Estimates for ideal, clean interfaces

At the ML-estimated r²SCAN+rVV10 level, the hexagonal Re(101̄0)/hexagonal Ru(0001) interface shows a work of separation of 5.46 J m-2. According to ML-estimated r²SCAN+rVV10, the cubic V₃Sn(100)/body-centered cubic Nb(100) interface has a work of separation of 4.24 J m-2. At the ML-estimated r²SCAN+rVV10 level, the trigonal Ag₂F(101̄0)/hexagonal Pt₂Si₃(0001) interface shows a work of separation of 2.13 J m-2. At the ML-estimated r²SCAN+rVV10 level, I41md TaP(103) on I-42d CuGaS2(110) (remark: this method failed a lab check: work of separation) shows a work of separation of 0.7 J m-2. According to ML-estimated r²SCAN+rVV10, the hexagonal AlB₂(0001)/orthorhombic Ba₃P₄(010) interface (remark: this method failed a lab check: work of separation) has a work of separation of 1.21 J m-2. According to ML-estimated r²SCAN+rVV10, Fm-3m ZrO2(111) on Pnma BaCl2(001) has a work of separation of 0.46 J m-2. According to ML-estimated r²SCAN+rVV10, the orthorhombic Ir₂Si(001)/orthorhombic perovskite NdRhO₃(100) interface (remark: this method failed a lab check: work of separation) has a work of separation of 2.93 J m-2. At the ML-estimated r²SCAN+rVV10 level, Fd-3m YNi2(100) on P4/mmm MnGa(001) shows a work of separation of 3.36 J m-2. At the ML-estimated r²SCAN+rVV10 level, the β-Ta₂N(101̄0)/cubic VH₂(110) interface shows a work of separation of 3.82 J m-2. At the ML-estimated r²SCAN+rVV10 level, the CsCl-type YAg(110)/orthorhombic Ge₂ON₂(110) interface (remark: this method failed a lab check: work of separation) shows a work of separation of 3.22 J m-2. At the ML-estimated r²SCAN+rVV10 level, the cubic NdSe(100)/hexagonal Tm(0001) interface shows a work of separation of 1.68 J m-2. At the ML-estimated r²SCAN+rVV10 level, P-3m1 TiSe2(0001) on P-62m CaAgAs(10-10) (remark: this method failed a lab check: work of separation) shows a work of separation of 0.86 J m-2. At the ML-estimated r²SCAN+rVV10 level, the tetragonal Ni₂B(101)/rhombohedral As(0001) interface shows a work of separation of 1.88 J m-2. At the ML-estimated r²SCAN+rVV10 level, the antifluorite Ir₂P(110)/tetragonal InGaSb₂(100) [zincblende (110)] interface (remark: this method failed a lab check: work of separation) shows a work of separation of 2.19 J m-2. At the ML-estimated r²SCAN+rVV10 level, the cubic YH₂(111)/orthorhombic PdSi(111) interface shows a work of separation of 1.96 J m-2. According to ML-estimated r²SCAN+rVV10, the monoclinic Pt₃Si(101̄)/orthorhombic perovskite SrRuO₃(100) interface has a work of separation of 2.57 J m-2. At the ML-estimated r²SCAN+rVV10 level, the orthorhombic perovskite NdScO₃(001)/mullite-type Bi₂Al₄O₉(100) interface shows a work of separation of 0.74 J m-2. According to ML-estimated r²SCAN+rVV10, P63mc Ru7B3(10-10) on Pnma HfSi(001) has a work of separation of 4.04 J m-2. At the ML-estimated r²SCAN+rVV10 level, the cubic LaPd₃(100)/NaCl-type InTe(110) interface shows a work of separation of 2.25 J m-2. According to ML-estimated r²SCAN+rVV10, the cubic HoTl(110)/half-Heusler ThNiSn(110) interface (remark: this method failed a lab check: work of separation) has a work of separation of 2.2 J m-2. According to ML-estimated r²SCAN+rVV10, the tetragonal Nb₃B₂(110)/orthorhombic V₂C(010) interface has a work of separation of 4.76 J m-2. At the ML-estimated r²SCAN+rVV10 level, Pm-3m RbGeI3(110) on P21/m TiS3(10-1) shows a work of separation of 0.2 J m-2. According to ML-estimated r²SCAN+rVV10, the NaCl-type PaN(100)/tetragonal MoB(001) interface has a work of separation of 3 J m-2. According to ML-estimated r²SCAN+rVV10, Fm-3m Au(110) on Fm-3m SnF3(110) (remark: this method failed a lab check: work of separation) has a work of separation of 0.46 J m-2. According to ML-estimated r²SCAN+rVV10, Fm-3m NaBr(110) on P21/m TiS3(10-1) has a work of separation of 0.26 J m-2. At the ML-estimated r²SCAN+rVV10 level, the NaCl-type HoS(100)/face-centered cubic Pd(100) interface shows a work of separation of 2.89 J m-2. According to ML-estimated r²SCAN+rVV10, the orthorhombic Sr₃Sn₂O₇(100)/orthorhombic perovskite KNbO₃(010) interface has a work of separation of 0.6 J m-2. At the ML-estimated r²SCAN+rVV10 level, the hexagonal Ti₂InN(0001)/rhombohedral Ga₂O₃(011̄2) interface (remark: this method failed a lab check: work of separation) shows a work of separation of 4.15 J m-2. According to ML-estimated r²SCAN+rVV10, P6422 TaSi2(10-10) on P63/mmc GaSe(0001) (remark: this method failed a lab check: work of separation) has a work of separation of 0.79 J m-2. At the ML-estimated r²SCAN+rVV10 level, the α-Ga(100)/cubic MgPd(110) interface shows a work of separation of 1.99 J m-2. According to ML-estimated r²SCAN+rVV10, the cubic CoAl(110)/orthorhombic CoGe₂(110) interface has a work of separation of 3.21 J m-2. According to ML-estimated r²SCAN+rVV10, P42/mnm TaO2(100) on Pnma NiSi(011) has a work of separation of 1.42 J m-2.